Estimated by a model fitted to DFT

ferroelectric orthorhombic HfO2, complex formed by Cr in an interstitial position and F incorporated on the O sublattice (Cr_i–F_O); ML-predicted HSE06 (remark: shallow levels aren't counted); (4-/3-) defect level above the top of the valence band: 6.01 eV